# Estimates from a network trained on simulations for possibly hypothetical materials

At the ML-DFT-r2SCAN level, HfZnIn2SiO8 (P1) shows a conduction-band effective mass of 0.38 m0.
At the ML-DFT-r2SCAN level, NaSc5Si2S2O18 (C2/m) shows an α_V/3 at room temperature of 6.0 10⁻⁶/K.
At the ML-r²SCAN+rVV10 level, BaGe2MnSe4 (Cmcm) shows a conduction-band effective mass of 0.44 m0.
According to ML-DFT-HSE06, NaEu3(HPO4)2(PO4) (C2/c) has an estimated E_gap of 2.14 eV.
According to ML-DFT-r2SCAN, Cs3P2F9 (P-3m1) has a m_h of 2.94 m0.
At the ML-r²SCAN with HSE06 band edges level, a missing K atom (VK) in K4Sn2GeSi (I-4) (in the growth limit that most favours this defect) (remark: further charges may be stable) shows a defect formation energy at mid-gap of 0.50 eV.
At the ML-r²SCAN+rVV10, quasi-harmonic to first order level, zinc antimony nitride (Zn2SbN3) (Cmc2_1) shows an α_V/3 at room temperature (r2SCAN) of 5.0 10⁻⁶/K.
According to ML-DFT-r2SCAN, W and Sc on each other's sites in Sc2W3O12 (P213) (charge: 0) has a site-exchange energy for two neighboring atoms of 4.12 eV.
At the ML-DFT-r2SCAN level, NaClO2 (P21/c) shows a formation enthalpy of -0.69 eV/atom.
According to ML-DFT-HSE06, benitoite-type BaTiGe3O9 has an estimated E_gap of 5.01 eV.
At the ML-DD-RSH-CAM level, a substitutional Al impurity at the Mg site (AlMg) in Sr3Mg2Cu2As4 (P-3m1) (remark: further charges may be stable) shows a donor level (0/+1) above E_v of 1.04 eV.
According to ML-DFT-r2SCAN, amorphous Co75B11P14 (remark: a learned potential made the glass) has a ΔE_f of -0.07 eV/atom.
At the ML-r²SCAN+rVV10 with HSE06 band edges level, the V (110)/AlPO4 (10−12) (berlinite structure) interface shows a Φ_Bn of 2.77 eV.
At the ML-r²SCAN+rVV10 level, a-Ti0.77Bi0.16Ge0.07Ox (remark: a learned potential made the glass) shows a density of 4.93 g/cm^3.
According to ML-r²SCAN+rVV10, F13H8BrSeOS (P2_1) has a m_h of 20.6 m0.
At the ML-DFT-r2SCAN level, Zr19C18O (R-3) shows a shear elastic modulus of 176 GPa.